# Predictions of a model fitted to DFT for materials that may not exist (not calculations)

Calculations on a trigonal Ag$_{3}$GaSiO$_{5}$(01-13) slab (space group P-3m1, no. 164) (from the bulk band edges) with ML-HSE06 yield an ionization potential of 6.24 eV. Calculations on the (112) facet of orthorhombic LaVO$_{4}$ (lanthanum orthovanadate) (space group Cmcm, no. 63) (from the bulk band edges) with ML-HSE06 yield an ionization potential of 8.21 eV. Calculations on the (11-1) facet of monoclinic Lu$_{2}$O$_{2}$(O$_{2}$) (space group C2/m, no. 12) (from the bulk band edges) with ML-r2SCAN yield an ionization potential of 5.96 eV. With ML-r2SCAN+U+rVV10, we obtain for the (10-11) surface of BeCl2 (space group P-3m1) (from the bulk band edges) an ionization potential of 8.84 eV. Calculations on the (01-15) surface of Sr4Ce3PuN8 (space group R-3m) (from the bulk band edges) with ML-HSE06 yield an ionization potential of 3.22 eV. With ML-HSE06, we obtain for the (110) surface of TlPbI3 (space group Pc) (from the bulk band edges) an ionization potential of 6.26 eV. With ML-HSE06, we obtain for the (011) surface of C2F16W4O18P2U2 (space group P-1) (from the bulk band edges) an ionization potential of 9.71 eV. With ML-r2SCAN, we obtain for a monoclinic MnP$_{2}$S$_{6}$(100) slab (space group C2/c, no. 15) (from the bulk band edges) an ionization potential of 6.13 eV. Calculations on a monoclinic Si$_{2}$H$_{4}$LiO$_{5}$P(010) slab (space group P2$_{1}$/c, no. 14) (from the bulk band edges) with ML-HSE06 yield an ionization potential of 8.03 eV. With ML-HSE06, we obtain for an orthorhombic FrLa$_{2}$CuSe$_{4}$(001) slab (space group Cmcm, no. 63) (from the bulk band edges) an ionization potential of 5.05 eV. With ML-HSE06, we obtain for the (210) surface of SrCaSn (space group Pnma) (from the bulk band edges) an ionization potential of 3.48 eV. Calculations on a rhombohedral TlYSe$_{2}$(10-11) slab (space group R-3m, no. 166) (from the bulk band edges) with ML-r2SCAN yield an ionization potential of 4.45 eV. With ML-r2SCAN+U, we obtain for an orthorhombic Fr$_{2}$CsMn$_{3}$Al$_{3}$F$_{18}$(010) slab (space group Imma, no. 74) (from the bulk band edges) an ionization potential of 5.47 eV. With ML-r2SCAN, we obtain for a triclinic RuMo$_{2}$S$_{4}$(010) slab (space group P-1, no. 2) (from the bulk band edges) an ionization potential of 5.35 eV. Calculations on a monoclinic ZrSi$_{2}$O$_{6}$(100) slab (space group C2/c, no. 15) (from the bulk band edges) with ML-r2SCAN yield an ionization potential of 8.61 eV. Calculations on the (110) facet of tetragonal TlGaTe$_{2}$ (thallium gallium ditelluride) (space group I4/mcm, no. 140) (from the bulk band edges) with ML-r2SCAN+rVV10 yield an ionization potential of 4.32 eV.